Surrogate-model predictions

Calculations on I4/mcm Cr5B3(112) on Pmn21 AgCu2PS4(010) with surrogate r²SCAN+rVV10 (remark: this method failed a lab check: work of separation) yield a work of separation (WoS) of 3 J/m².
With surrogate r²SCAN+rVV10, we obtain for a film of P6$_3$/mmc Pt$_2$B(0001) on P6$_3$/mmc Ru(0001) a work of separation (WoS) of 4.4 J/m².
Calculations on a film of Fm-3m Rh$_2$P(100) on I4/mmm Ba$_2$HfS$_4$(001) with surrogate r²SCAN+rVV10 (remark: this method failed a lab check: work of separation) yield a work of separation (WoS) of 1.7 J/m².
With surrogate r²SCAN+rVV10, we obtain for RuAl(110)/Ti-terminated PbTiO$_3$(100) (remark: this method failed a lab check: a work of adhesion's change between two substrates) an interfacial cleavage energy of 1.9 J/m².
With surrogate r²SCAN+rVV10, we obtain for a film of Fm-3m Co$_2$MnGa(100) on F-43m VFeSb(100) (remark: this method failed a lab check: work of separation) a work of separation (WoS) of 3.9 J/m².
Calculations on P63/mmc Hf(10-11) on P42/mnm Ti2N(210) with surrogate r²SCAN+rVV10 yield a work of separation (WoS) of 4 J/m².
With surrogate r²SCAN+rVV10, we obtain for a film of Fm-3m Co$_2$FeAl(100) on Pbam Ru$_5$Si$_3$(100) a work of separation (WoS) of 4.3 J/m².
Calculations on a film of P6$_3$/mmc Mg(10-10) on P6$_3$/mmc Cr$_2$AlC(0001) with surrogate r²SCAN+rVV10 yield a work of separation (WoS) of 2.9 J/m².
Calculations on a film of Cmc2$_1$ Sr$_2$Nb$_2$O$_7$(010) on Fd-3m ZnCr$_2$O$_4$(110) with surrogate r²SCAN+rVV10 yield a work of separation (WoS) of 1.2 J/m².
With surrogate r²SCAN+rVV10, we obtain for Pnnm InS(010) on P-3m1 Nd2O3(0001) a work of separation (WoS) of 0.8 J/m².
With surrogate r²SCAN+rVV10, we obtain for a film of P6/mmm LaCu$_2$(0001) on Pnnm Pd$_2$B(101) a work of separation (WoS) of 2.9 J/m².
Calculations on I4/mcm TiSb2(110) on P42/mnm TaO2(101) with surrogate r²SCAN+rVV10 yield a work of separation (WoS) of 1.9 J/m².
Calculations on a film of P-62m Pt$_2$Ge(10-10) on Pmmn RuB$_2$(001) with surrogate r²SCAN+rVV10 yield a work of separation (WoS) of 3.6 J/m².
Calculations on a film of Fm-3m HfC(100) on I4$_1$md TaAs(101) with surrogate r²SCAN+rVV10 yield a work of separation (WoS) of 2.3 J/m².
Calculations on a film of Pnma LaFeO$_3$(100) on Pnma YScO$_3$(100) with surrogate r²SCAN+rVV10 yield a work of separation (WoS) of 3.1 J/m².
With surrogate r²SCAN+rVV10, we obtain for a film of Fm-3m LaSe(100) on I-42m Cu$_2$ZnGeSe$_4$(001) (remark: this method failed a lab check: work of separation) a work of separation (WoS) of 1.2 J/m².
With surrogate r²SCAN+rVV10, we obtain for Ir(111)/Nb$_2$C(01−11) (remark: this method has passed no lab check, and failed one on pairs that react) an interfacial cleavage energy of 4.9 J/m².
Calculations on P63/mmc V2GaC(0001) on Pm-3m Cu3Au(100) with surrogate r²SCAN+rVV10 yield a work of separation (WoS) of 4.4 J/m².
Calculations on V(110) on N-ended TaN(10−12) (tungsten carbide structure) with surrogate r²SCAN+rVV10 (remark: this method has passed no lab check, and failed one on pairs that react) yield an interfacial cleavage energy of 4.4 J/m².
With surrogate r²SCAN+rVV10, we obtain for P21/m ZrS3(001) on Pa-3 ZnSe2(110) a work of separation (WoS) of 0.3 J/m².
Calculations on a film of P6/mmm ZrB$_2$(10-11) on P-31m Ta$_2$N(11-2-1) with surrogate r²SCAN+rVV10 yield a work of separation (WoS) of 3.7 J/m².
Calculations on Pa-3 SrN2O6(110) on Immm Sr2PdO3(001) with surrogate r²SCAN+rVV10 yield a work of separation (WoS) of 0.5 J/m².
With surrogate r²SCAN+rVV10, we obtain for Ibam Ti6Ge5(110) on P4/mmm FePt(001) a work of separation (WoS) of 4.9 J/m².
With surrogate r²SCAN+rVV10, we obtain for a film of P6$_3$/mmc Lu(10-10) on R-3c PrAlO$_3$(01-12) (remark: this method failed a lab check: work of separation) a work of separation (WoS) of 2.2 J/m².
With surrogate r²SCAN+rVV10, we obtain for a film of Cmcm ScGe(111) on R-3m CdCl$_2$(0001) (remark: this method failed a lab check: work of separation) a work of separation (WoS) of 0.3 J/m².
With surrogate r²SCAN+rVV10, we obtain for a film of P6$_3$/mcm Zr$_5$Si$_3$(10-10) on Fd-3m LaPt$_2$(100) a work of separation (WoS) of 3.2 J/m².
With surrogate r²SCAN+rVV10, we obtain for I4/mmm Pt2Si(112) on I4/m Ti5Se4(100) a work of separation (WoS) of 1.2 J/m².
Calculations on a film of Pm-3m HoTl(100) on I4/mcm W$_5$Si$_3$(110) with surrogate r²SCAN+rVV10 yield a work of separation (WoS) of 3.5 J/m².
Calculations on a film of Pa-3 PdAs$_2$(100) on Pnma LaAsTe(101) with surrogate r²SCAN+rVV10 (remark: this method failed a lab check: work of separation) yield a work of separation (WoS) of 0.8 J/m².
Calculations on a film of P2/c InTaO$_4$(010) on Pbca HfO$_2$(001) with surrogate r²SCAN+rVV10 yield a work of separation (WoS) of 2.6 J/m².
With surrogate r²SCAN+rVV10, we obtain for a film of P6/mmm SrAg$_5$(0001) on P-3m1 PtSe$_2$(0001) a work of separation (WoS) of 1.1 J/m².
With surrogate r²SCAN+rVV10, we obtain for a film of I-42m Zr$_3$GeO$_8$(001) on P-31m CdAs$_2$O$_6$(10-10) a work of separation (WoS) of 2.4 J/m².